Every entry in this file is a machine-learned estimate of what the listed functional would return, not a calculated or measured result. Some random noise has been added.

For the work of separation (relaxed, with the impurity staying on whichever surface gives the lower energy) of Sr(001) on rock salt-type ZrC(001) with 7.7 atoms/nm² of O where the two meet (remark: this method has passed no lab check, and failed one on pairs that react), estimated r2SCAN+rVV10 yields about 0.5 J/m2.
The estimated HSE06 result for the complex binding energy (sum of the two neutral formation energies minus that of the neutral pair) of an extra S atom between lattice sites immediately neighbouring interstitial S in SiGe is about 0.7 eV.
What does estimated r2SCAN give for the segregation energy (dopant energy at the best interface site minus that inside the semiconductor) of a single Bi atom replacing Si at the interface of Pd2Ge on Si(111) (remark: an idealized interface)? -0.70 eV.
The value we adopt for the estimated r2SCAN+rVV10 relaxed separation energy per unit area of the Sr(001)-on-Ti-ended aluminium diboride-type TiB2(0001) interface carrying Cl impurities at 1.4e15 cm⁻² (remark: this method has passed no lab check, and failed one on pairs that react) is 0.7 J/m².
For the Ta_i defect at the interface between HfC and Ge(111) (remark: an idealized interface), estimated r2SCAN gives the dopant segregation energy (best interface site relative to the semiconductor interior, negative if the interface is preferred) as -3.5 eV.
Checked the estimated HSE06 pairing energy (isolated neutral defects minus neutral pair, positive if bound) for a single S atom replacing Se with a single H adatom as its nearest neighbour in monolayer MoSe2 and got 0.8 eV.
The dopant segregation energy (positive if the dopant prefers the semiconductor interior to every interface site) obtained with estimated r2SCAN for Ca on Si(001) with a single Sc interstitial at the interface (remark: an idealized interface) is -0.77 eV.
Estimated HSE06 predicts the binding energy (energy released when two neutral defects form a neutral pair) for the first-neighbour pair formed by the As_Ge substitutional defect and Mg on a host lattice site in germanium to be about 2.1 eV.
Estimated interstitial trapping energy (energy before capture minus energy after, neutral charge states throughout) for Ag at an interstitial site held at the vacancy-centred Ga4V cluster in Si (estimated HSE06): about 3.4 eV.
The value we adopt for the estimated r2SCAN segregation energy (negative when the best interface site is more stable than a site inside the semiconductor) of amorphous La2O3 on Si(001) with interstitial Mn at the interface (remark: an idealized interface; a learned potential made the glass) is -0.1 eV.
The predicted interfacial segregation energy (energy at the preferred interface site, taking the semiconductor interior as zero) for interstitial Nb where V3Si (A15) meets SiGe(001) (remark: an idealized interface), using estimated r2SCAN, is -2.58 eV.
Question: For the CaPb3 (relaxed from COD 5910096)/Si(001) interface with substitutional Bi (remark: an idealized interface), what is the interface segregation energy in estimated r2SCAN? Answer: -1.9 eV.
Going by estimated r2SCAN, the segregation energy for amorphous SrO on SiGe(001) with Al on a host lattice site at the interface (remark: an idealized interface; a learned potential made the glass) should be -0.4 eV.
